Estimates for ideal, clean interfaces

We ran ML-predicted r2SCAN+rVV10 on Be(10-11) grown on Nb2AlC(0001) and found that its work of separation is 4.6 J/m². When NaCl(110) grown on ZnCr2O4(100) is calculated with ML-predicted r2SCAN+rVV10, the work of separation is 0.9 J/m². When P4/mmm CoPt(100) on R-3m CdCl2(0001) is calculated with ML-predicted r2SCAN+rVV10 (remark: this method failed a lab check: work of separation), the work of separation is 0.5 J/m². We ran ML-predicted r2SCAN+rVV10 on YbIn(110) grown on BaAl2O4(0001) (remark: this method failed a lab check: work of separation) and found that its work of separation is 1.8 J/m². We ran ML-predicted r2SCAN+rVV10 on I4/mcm Cr5B3(001) on P4/nmm Ta2Se(001) and found that its work of separation is 2.5 J/m². We ran ML-predicted r2SCAN+rVV10 on P21/m MoTe2(001) on P6/mmm YSi2(11-20) and found that its work of separation is 0.5 J/m². We ran ML-predicted r2SCAN+rVV10 on Mo2N(101) grown on cubic NbN(100) and found that its work of separation is 3.7 J/m². When RbLaO2(10-14) grown on Sr2ZnN2(001) is calculated with ML-predicted r2SCAN+rVV10, the work of separation is 1.4 J/m². We ran ML-predicted r2SCAN+rVV10 on Im-3m Na(110) on Pm-3m CsPbF3(110) (remark: this method failed a lab check: work of separation) and found that its work of separation is 0.4 J/m². When Rh(110) grown on PdCu3(110) is calculated with ML-predicted r2SCAN+rVV10, the work of separation is 5 J/m². We ran ML-predicted r2SCAN+rVV10 on TaSi2(10-10) grown on YCo5(10-10) and found that its work of separation is 5 J/m². When ZrH2(101) grown on Ba2Bi2O5(100) is calculated with ML-predicted r2SCAN+rVV10 (remark: this method failed a lab check: work of separation), the work of separation is 1 J/m². When R-3m Ti8C5(01-15) on Cmmm Nb5B6(010) is calculated with ML-predicted r2SCAN+rVV10, the work of separation is 4.6 J/m². We ran ML-predicted r2SCAN+rVV10 on Nb5Se4(100) grown on ZnTe(110) (remark: this method failed a lab check: work of separation) and found that its work of separation is 0.2 J/m². When Zn(0001) grown on HfRu(111) is calculated with ML-predicted r2SCAN+rVV10, the work of separation is 3.5 J/m². We ran ML-predicted r2SCAN+rVV10 on Co2MnGe(100) grown on RuO2(110) and found that its work of separation is 3.3 J/m². When Ti3AlC(100) grown on V2AlC(0001) is calculated with ML-predicted r2SCAN+rVV10, the work of separation is 4.7 J/m². We ran ML-predicted r2SCAN+rVV10 on ThIr5(10-10) grown on Ca(100) and found that its work of separation is 3.2 J/m². We ran ML-predicted r2SCAN+rVV10 on TbMg(110) grown on Fe3Al2Si4(021) and found that its work of separation is 2.7 J/m². When MnPS3(001) grown on AlN(0001)B is calculated with ML-predicted r2SCAN+rVV10, the work of separation is 0.9 J/m². When F-43m GaAs(111)B on I4/mmm CaO2(001) is calculated with ML-predicted r2SCAN+rVV10, the work of separation is 1.1 J/m². We ran ML-predicted r2SCAN+rVV10 on ThP(100) grown on tetragonal BaTiO3(100) (remark: this method failed a lab check: work of separation) and found that its work of separation is 2.8 J/m². We ran ML-predicted r2SCAN+rVV10 on P42/mnm MgF2(100) on Pnma BaI2(001) and found that its work of separation is 0.4 J/m². When Nb5Si3(100) grown on CaO(100) is calculated with ML-predicted r2SCAN+rVV10 (remark: this method failed a lab check: work of separation), the work of separation is 1.4 J/m². When Ru(10-11) grown on WS2(0001) is calculated with ML-predicted r2SCAN+rVV10 (remark: this method failed a lab check: work of separation), the work of separation is 1.5 J/m². We ran ML-predicted r2SCAN+rVV10 on Cu3Au(110) grown on ferroelectric orthorhombic HfO2(110) (remark: this method failed a lab check: work of separation) and found that its work of separation is 1.9 J/m². We ran ML-predicted r2SCAN+rVV10 on Pd3S(111) grown on Ba3In2O6(001) (remark: this method failed a lab check: work of separation) and found that its work of separation is 1.2 J/m². We ran ML-predicted r2SCAN+rVV10 on As(0001) grown on BiOF(001) (remark: this method failed a lab check: work of separation) and found that its work of separation is 0.3 J/m². When ZrGe(110) grown on MnPt(110) is calculated with ML-predicted r2SCAN+rVV10, the work of separation is 2.9 J/m². When NiSb(10-10) grown on PdSi(011) is calculated with ML-predicted r2SCAN+rVV10, the work of separation is 1.5 J/m². We ran ML-predicted r2SCAN+rVV10 on Au(100) grown on Zr3Te(110) and found that its work of separation is 4.2 J/m². When ZnSiAs2(110) grown on GaAs(100) is calculated with ML-predicted r2SCAN+rVV10, the work of separation is 1.2 J/m².